## La5NiZn4 in P4/mmm, No. 123
ML-r²SCAN results
bulk modulus B0: 51.3 GPa

## Ca2Pd3As5 in Ibam, No. 72
ML-r²SCAN results
bulk modulus B0: 89 GPa